Machine-learning estimates (not calculations):

According to ML-DFT-HSE06, Ba3Y2Ge3O12 (space group Ia-3d) has an ε$_{∞}$ of 3.32. According to ML-r²SCAN and r²SCAN+rVV10, C$_{12}$H$_{10}$N$_{2}$ (space group Pc) has an ε$_{∞}$ of 3.13. According to ML-DFT-r2SCAN, La1 Lu1 O3 (space group I422) has an ε$_{∞}$ of 4.08. According to ML-DFT-HSE06, Sc2MoO5 (space group I4/m) has an ε$_{∞}$ of 5.10. At the ML-DFT-r2SCAN level, Cs1 O6 Ra3 Ta1 (space group R$\bar{3}$c) shows an ε$_{∞}$ of 3.95. According to ML-DFT-HSE06, Ag2 As2 Cu2 F2 O7 (space group C2/c) has an ε$_{∞}$ of 3.41. At the ML-DFT-r2SCAN level, Ge1 Hf3 O8 (space group I$\bar{4}$2m) shows an ε$_{∞}$ of 4.52. According to ML-DFT-HSE06, K2Tl2P2S6 (space group C2/m) has an ε$_{∞}$ of 4.72.